Read every value below as a machine-learned estimate of what the stated method would give, not as a calculation or measurement. Some random noise has been added.

When substitutional S at the Ru (hcp)/Ge(111) interface (remark: an idealized interface) is treated with ML-r2SCAN, the segregation energy per atom (most stable interface position minus a position inside the semiconductor) is -2.8 eV.
Density functional theory with ML-HSE06 puts the defect-pair binding energy for α-Al2O3 containing Cd at a site normally held by Al and Be on the Al sublattice as nearest neighbours (remark: all defects neutral) at 0.4 eV.
The table lists the ML-r2SCAN bulk-to-interface transfer energy (dopant energy at the best interface site minus that in the semiconductor) for the F_i defect at the Pt3Sn (relaxed from COD 1523555)/Si(001) interface (remark: an idealized interface) as -1.64 eV.
Note that the ML-r2SCAN+rVV10 relaxed separation work for TiAl(101) on PtCoO2(01-12) (delafossite structure) with 8.7e14 atoms/cm² of Si between them (remark: this method has passed no lab check, and failed one on pairs that react) is 2.62 J/m².
For the solute segregation energy (energy with the dopant at its preferred interface site less that with it in the semiconductor) for one N atom in an interstitial position at an interface site in the Cr/Si(001) stack (remark: an idealized interface), the ML-r2SCAN value is -1.3 eV.
The short answer is that the ML-HSE06 defect binding energy (pair and separate parts all uncharged, positive means bound) for the nearest-neighbour configuration of interstitial B and the Cr-on-Ge substitution in germanium is 2.4 eV.
Result for Os(0001) on Ta2C(01-12) (anti-CdI2 structure) with 5.5 atoms/nm² of N where the two meet (remark: this method has passed no lab check, and failed one on pairs that react), ML-r2SCAN+rVV10 level, relaxed separation work (lower of the values for leaving the impurity on the film or on the substrate): 3.1 J/m².
Within ML-HSE06, the binding energy of the added interstitial for a vacancy with one As on neighbouring lattice sites in germanium with a single Ag interstitial attached (remark: all defects neutral) comes to 3.4 eV.
For a system consisting of the nearest-neighbour configuration of interstitial Ag and N on the Si sublattice in Si (Fd-3m), the ML-HSE06 defect-pair binding energy (all species neutral, positive for attraction) is about 1.6 eV.
ML-HSE06 puts the binding energy for monolayer MoSe2 containing Zn substituting for Mo and Au occupying one Mo site as nearest neighbours (remark: all defects neutral) at 1.2 eV.
The interfacial work of separation for a film of Ti(0001) on HfC(001) (rock salt structure) with S impurities at 3.7e14 cm⁻² at the interface (remark: not checked against measurements), according to ML-r2SCAN, is 2.34 J/m2.
With exchange and correlation described by ML-r2SCAN, the energy of segregation (dopant at the optimal interface site minus dopant in the semiconductor) for the PdSn/Si(111) interface with Au at an interstitial site (remark: an idealized interface) is about -2.66 eV.
Question: For an interface between PtSi and Ge(110) containing Ga on the Ge sublattice (remark: an idealized interface), what is the dopant segregation energy in ML-r2SCAN? Answer: -0.77 eV.
The value we adopt for the ML-r2SCAN segregation energy (energy change on moving the dopant from inside the semiconductor to its most stable interface site) of Sn on a host lattice site at the interface between amorphous Si0.7Ge0.3O2 and Si(001) (remark: an idealized interface; a learned potential made the glass) is -0.2 eV.
Question: For a pair of adjacent defects in cubic BN comprising interstitial Cl and N at an interstitial site, what is the association energy (energy released on pairing, with all species neutral) in ML-HSE06? Answer: about 2.6 eV.
Estimated bulk-to-interface segregation energy for interstitial Zn at the interface between YSi and Ge(110) (remark: an idealized interface) (ML-r2SCAN): -1.80 eV.
For the nearest-neighbour configuration of Ru substituting for Si and S substituting for Ge in SiGe (F-43m), we find the ML-HSE06 pair binding strength (energy by which the neutral pair lies below its separate neutral constituents) to be about 1.9 eV.
